Calculated results with some random noise added

| crystal | space group | system | theory | remark | result |
|---|---|---|---|---|---|
| β-Ga2O3 | C2/m | N on O's site next to Zn on Ga's site | approximate HSE06 | - | (+3/+2) CTL above the VBM 1.1 eV |
| gallium(III) arsenide (GaAs) | - | C<sub>As</sub>–Ga<sub>As</sub> complex | approximate HSE06 | - | (−2/−3) CTL above the VBM 0.95 eV |
| HfSiO4 | I41/amd | Y on Hf's site next to interstitial H | approximate HSE06 | - | (0/−2) CTL above the VBM 4.93 eV |
| monoclinic hafnia | - | Ba<sub>Hf</sub>–H<sub>i</sub> complex | approximate HSE06 | - | (−1/−3) CTL above the VBM 4.7 eV |
| bixbyite In2O3 | Ia-3 | Hf on In's site next to a vacancy of O | approximate HSE06 | - | (+2/+1) CTL above the VBM 2.23 eV |
| 2H-WSe2 | P63/mmc | Re on W's site next to a vacancy of W | approximate HSE06 | at or just beyond a band edge in HSE06 | (+1/0) CTL above the VBM -0.34 eV |
| silicon (Si) | - | B<sub>Si</sub>–Zn<sub>Si</sub> complex | approximate HSE06 | at or just beyond a band edge in HSE06 | (+1/0) CTL above the VBM 0.16 eV |
| IGZO (InGaZnO<sub>4</sub>) | P2/m, no. 10 | Ga<sub>Zn</sub>–O<sub>i</sub> complex, chemically ordered alloy | approximate HSE06 | - | (+1/−1) CTL above the VBM 1.72 eV |
| rhombohedral LAO | - | Hf<sub>Al</sub>–V<sub>O</sub> complex | approximate HSE06 | - | (+3/+2) CTL above the VBM 3 eV |
| cubic boron arsenide | - | V<sub>As</sub>–H<sub>i</sub> complex | approximate HSE06 | v_As–H_i(0) can rearrange into a lower defect; v_As–H_i can rearrange into a lower defect | (+1/0) CTL above the VBM 0.52 eV |
| aluminum nitride (AlN) | - | Be<sub>Al</sub>–C<sub>N</sub> complex | approximate HSE06 | Be_Al–C_N(+6) can rearrange into a lower defect; Be_Al–C_N(+6) may not be converged; Be_Al–C_N(+4) may not be converged | (+6/+4) CTL above the VBM -0.14 eV |
| gallium(III) nitride (GaN) | - | Li<sub>Ga</sub> | approximate HSE06 | - | (+1/0) CTL above the VBM 0.26 eV |
| 4H-silicon carbide | - | V<sub>C</sub>–H<sub>i</sub> complex | approximate HSE06 | - | (0/−1) CTL above the VBM 3.18 eV |
| hexagonal lanthana | - | Ge<sub>La</sub>–Ge<sub>La</sub> complex | approximate HSE06 | - | (0/−2) CTL above the VBM 3.74 eV |
| sapphire (aluminum oxide) | - | F<sub>O</sub>–V<sub>O</sub> complex | approximate HSE06 | F_O–v_O(-2) has rearranged away from the named sites; at or just beyond a band edge in HSE06 | (−2/−3) CTL above the VBM 8.31 eV |